Q: What does ML-r²SCAN+rVV10 give for palladium(111) bonded to magnesium titanate (10−14)?
A: The interlayer distance at the interface is 1.73 Å.

Task: estimate the ML-r²SCAN+rVV10 result for vanadium(110) bonded to cadmium fluoride (111).
Answer: interlayer distance at the interface 1.31 Å

Task: estimate the ML-r²SCAN+rVV10 result for vanadium(110) bonded to ruthenium dioxide (110).
Answer: interlayer distance at the interface 0.96 Å

Task: estimate the ML-r²SCAN+rVV10 result for iron(110) bonded to O-terminated PdCoO2(0001).
Answer: interlayer distance at the interface 1.72 Å